Ac2BaO4 in No. 63
functional: ML-r²SCAN shifted to the HSE06 gap
birefringence at 589 nm: 0.04

TaNd3O7 in No. 62
functional: ML-r²SCAN shifted to the HSE06 gap
birefringence at 589 nm: 0.04

SnLa12Si4O28 in No. 1
functional: ML-r²SCAN shifted to the HSE06 gap
birefringence at 589 nm: 0.016

LuBeF5 in No. 15
functional: ML-r²SCAN shifted to the HSE06 gap with spin–orbit coupling
birefringence at 589 nm: 0.017